Machine-learning estimates, not calculations

According to ML-r2SCAN+rVV10, P6/mmm TaB2(10-11) on Pm-3m PrCd(110) has a work per unit area to separate the interface into two free surfaces of 2.48 J m-2.

At the ML-r2SCAN+rVV10 level, B2 VTc (100) grown on tetragonal MnAl (001) shows a work per unit area to separate the interface into two free surfaces of 4.88 J m-2.

According to ML-r2SCAN+rVV10, P213 FeSi(110) on Pm-3m KHgF3(110) has a work per unit area to separate the interface into two free surfaces of 2.51 J m-2.

According to ML-r2SCAN+rVV10, hexagonal Nb3S4 (10-10) grown on body-centered tetragonal In (110) has a work per unit area to separate the interface into two free surfaces of 1.46 J m-2.

At the ML-r2SCAN+rVV10 level, orthorhombic Y3Ge5 (010) grown on tetragonal AcOCl (001) (remark: this method failed a lab check: work of separation) shows a work per unit area to separate the interface into two free surfaces of 0.38 J m-2.

According to ML-r2SCAN+rVV10, Pm-3m TiRu(100) on Pm-3m SrTiO3(100) (remark: this method failed a lab check: work of separation) has a work per unit area to separate the interface into two free surfaces of 2.82 J m-2.

According to ML-r2SCAN+rVV10, cubic YPt3 (110) grown on rhombohedral CaCN2 (11-20) (remark: this method failed a lab check: work of separation) has a work per unit area to separate the interface into two free surfaces of 1.55 J m-2.

At the ML-r2SCAN+rVV10 level, rhombohedral Tl2O (0001) grown on tetragonal CdAs2 (100) shows a work per unit area to separate the interface into two free surfaces of 0.51 J m-2.

At the ML-r2SCAN+rVV10 level, tetragonal Mo5Si3 (100) grown on hexagonal Be (10-10) shows a work per unit area to separate the interface into two free surfaces of 4.05 J m-2.

At the ML-r2SCAN+rVV10 level, I4/mmm ZrH2(101) on P6/mmm NbAu2(11-20) shows a work per unit area to separate the interface into two free surfaces of 2.92 J m-2.

At the ML-r2SCAN+rVV10 level, Fm-3m TaC(100) on Fm-3m NdTe(100) shows a work per unit area to separate the interface into two free surfaces of 1.31 J m-2.

At the ML-r2SCAN+rVV10 level, P63/mmc MoS2(0001) on P2/c YTaO4(001) shows a work per unit area to separate the interface into two free surfaces of 0.32 J m-2.

At the ML-r2SCAN+rVV10 level, fcc Rh (110) grown on delafossite PtCoO2 (0001) shows a work per unit area to separate the interface into two free surfaces of 5.35 J m-2.

According to ML-r2SCAN+rVV10, orthorhombic SrGd2O4 (100) grown on rhombohedral RbSmS2 (0001) has a work per unit area to separate the interface into two free surfaces of 0.82 J m-2.

At the ML-r2SCAN+rVV10 level, Fm-3m Pd(111) on P213 RhSi(111) shows a work per unit area to separate the interface into two free surfaces of 3.78 J m-2.

At the ML-r2SCAN+rVV10 level, rhombohedral RbTbSe2 (10-14) grown on cubic Si (100) shows a work per unit area to separate the interface into two free surfaces of 0.87 J m-2.

At the ML-r2SCAN+rVV10 level, hexagonal Ti (0001) grown on cubic RbBr (100) (remark: this method failed a lab check: work of separation) shows a work per unit area to separate the interface into two free surfaces of 0.52 J m-2.

According to ML-r2SCAN+rVV10, fcc Pt (111) grown on post-perovskite CaPtO3 (110) (remark: this method failed a lab check: work of separation) has a work per unit area to separate the interface into two free surfaces of 2.5 J m-2.

At the ML-r2SCAN+rVV10 level, Pm-3m ZrRu(100) on Pm-3m TbZn(100) shows a work per unit area to separate the interface into two free surfaces of 4.15 J m-2.

According to ML-r2SCAN+rVV10, B2 VTc (110) grown on orthorhombic Y3Ge5 (001) has a work per unit area to separate the interface into two free surfaces of 3.34 J m-2.

According to ML-r2SCAN+rVV10, hexagonal Ta5N6 (0001) grown on cubic Laves phase YPt2 (111) has a work per unit area to separate the interface into two free surfaces of 4.19 J m-2.

At the ML-r2SCAN+rVV10 level, perovskite LaRhO3 (100) grown on rhombohedral BiFeO3 (11-20) shows a work per unit area to separate the interface into two free surfaces of 3.08 J m-2.

According to ML-r2SCAN+rVV10, Ce (001) on top of Ga2O3 (0001) (corundum structure) (remark: this method failed a lab check: a work of adhesion's change between two substrates) has a reversible work per unit area to separate the interface into two free surfaces of 2.61 J m-2.

According to ML-r2SCAN+rVV10, loellingite FeAs2 (010) grown on cubic CdS (110) has a work per unit area to separate the interface into two free surfaces of 0.48 J m-2.

At the ML-r2SCAN+rVV10 level, cubic ZrRh3 (100) grown on tetragonal MoO2 (100) shows a work per unit area to separate the interface into two free surfaces of 2.56 J m-2.

According to ML-r2SCAN+rVV10, I4/mcm CoSn2(101) on Pm-3m TbZn(111) has a work per unit area to separate the interface into two free surfaces of 2.43 J m-2.

At the ML-r2SCAN+rVV10 level, MoSi2-type TaNi2 (110) grown on corundum-type Mg4Nb2O9 (0001) (remark: this method failed a lab check: work of separation) shows a work per unit area to separate the interface into two free surfaces of 1.13 J m-2.

At the ML-r2SCAN+rVV10 level, Chevrel-phase Mo3Te4 (10-11) grown on orthorhombic ScSi (001) shows a work per unit area to separate the interface into two free surfaces of 1.19 J m-2.

According to ML-r2SCAN+rVV10, Fm-3m Cu(110) on Pnma SrRuO3(010) has a work per unit area to separate the interface into two free surfaces of 2.33 J m-2.

According to ML-r2SCAN+rVV10, cubic PtSn2 (111) grown on tetragonal Ta2Si (112) has a work per unit area to separate the interface into two free surfaces of 2.67 J m-2.

At the ML-r2SCAN+rVV10 level, bcc Li (110) grown on 4H SiC (10-10) (remark: this method failed a lab check: work of separation) shows a work per unit area to separate the interface into two free surfaces of 2.72 J m-2.

According to ML-r2SCAN+rVV10, P63/mmc ZrNi3(0001) on F-43m BN(111)B (remark: this method failed a lab check: work of separation) has a work per unit area to separate the interface into two free surfaces of 4.09 J m-2.